Sc2TiPd4Sb4 [#121] was studied in ML-r²SCAN, where its highest electromechanical coupling constant K² (thickness mode) equals 0.02 %.

FrSeO2Br [#11] was studied in ML-r²SCAN + spin-orbit coupling, where its SOC-induced valence-band spin splitting equals 0.00 meV.

FrCsNb2N4 [P-6m2] was studied in ML-r²SCAN, where its mean phonon frequency equals 303 1/cm.

Mg9TiGaIr5Rh4 [#71] was studied in ML-r²SCAN, where its absorptive part of the interband relative permittivity at 0.5 eV equals 69.

Within ML-r²SCAN, AlVTe2 [P-6m2] is found to have a mass density of 5.40 g cm⁻³.

Ca2CoSn3Cu4 [#115] was studied in ML-r²SCAN, where its vl equals 4.10 km/s.

TlAlI6 [#2] was studied in ML-HSE06, where its estimated Eg (direct) equals 1.80 eV.

ZnAu5Ga2 [#71] was studied in ML-r²SCAN, where its maximum Drude plasma frequency equals 7.27 eV.

Within ML-r²SCAN+rVV10, Ra3As2Se8 [#164] is found to have a volume of 31.0 A^3/atom.

Ba3PdF10 [#63] (300 K) was studied in ML-r²SCAN, where its median lifetime of the phonons responsible for heat conduction equals 3.19 ps.

Within ML-r²SCAN shifted to the HSE06 gap, MgSc2O4 [#74] is found to have a refractive index nc at 589 nm of 1.92.

Within ML-r²SCAN+rVV10, a FeCo(110)/Mo5Si3(100) stack is found to have a V_CPD of 0.71 eV.